{"compound": "amorphous aluminum lithium strontium oxide (Al0.64Li0.22Sr0.14O1.21)", "method": "ML-r²SCAN+rVV10", "remark": "a learned potential made the glass", "E_form [eV/atom]": -3.10}
{"compound": "a-Ta-Ge-O (cation ratio Ta:Ge = 90:10)", "method": "ML-r²SCAN+rVV10", "remark": "a learned potential made the glass", "E_form [eV/atom]": -2.91}
{"compound": "amorphous Hf84Al11B5 oxide", "method": "ML-r²SCAN+rVV10", "remark": "a learned potential made the glass", "E_form [eV/atom]": -3.63}
{"compound": "a-AlCaBON (30.3 at.% Al, 8.5 at.% Ca, 3.8 at.% B, 52.8 at.% O and 4.6 at.% N)", "method": "ML-r²SCAN+rVV10", "remark": "a learned potential made the glass", "E_form [eV/atom]": -3.03}
{"compound": "a-Ge-Zr-O (cation ratio Ge:Zr = 73:27)", "method": "ML-r²SCAN+rVV10", "remark": "a learned potential made the glass", "E_form [eV/atom]": -2.21}
{"compound": "a-Si-Zr-O (cation ratio Si:Zr = 70:30)", "method": "ML-r²SCAN+rVV10", "remark": "a learned potential made the glass", "E_form [eV/atom]": -3.14}
{"compound": "amorphous Zn77Lu16W7 oxide", "method": "ML-r²SCAN+rVV10", "remark": "a learned potential made the glass", "E_form [eV/atom]": -2.02}
{"compound": "amorphous hafnium tantalum aluminum zirconium oxide (Hf0.39Ta0.3Al0.19Zr0.12O2.055)", "method": "ML-r²SCAN+rVV10", "remark": "a learned potential made the glass", "E_form [eV/atom]": -3.40}
{"compound": "amorphous aluminum silicon boron germanium oxide (Al0.34Si0.28B0.26Ge0.12O1.7)", "method": "ML-r²SCAN+rVV10", "remark": "a learned potential made the glass", "E_form [eV/atom]": -2.73}
{"compound": "amorphous La59Lu41 oxide", "method": "ML-r²SCAN+rVV10", "remark": "a learned potential made the glass", "E_form [eV/atom]": -3.70}
{"compound": "Si0.84Ta0.13Ca0.03OxNy glass (N/(N+O) = 0.34)", "method": "ML-r²SCAN+rVV10", "remark": "a learned potential made the glass", "E_form [eV/atom]": -2.25}
{"compound": "a-C:H (43 at.% H, density 2.425 g/cm³)", "method": "ML-r²SCAN+rVV10", "remark": "a learned potential made the glass", "E_form [eV/atom]": 0.25}
{"compound": "amorphous silicon indium oxide (Si0.61In0.39O1.805)", "method": "ML-r²SCAN+rVV10", "remark": "a learned potential made the glass", "E_form [eV/atom]": -2.51}
{"compound": "amorphous Si56Hf44 oxide", "method": "ML-r²SCAN+rVV10", "remark": "a learned potential made the glass", "E_form [eV/atom]": -3.25}
{"compound": "amorphous Al69Ge22Ta9 oxide", "method": "ML-r²SCAN+rVV10", "remark": "a learned potential made the glass", "E_form [eV/atom]": -2.83}
{"compound": "amorphous Si35C65 at 2.458 g/cm³", "method": "ML-r²SCAN+rVV10", "remark": "a learned potential made the glass", "E_form [eV/atom]": 0.49}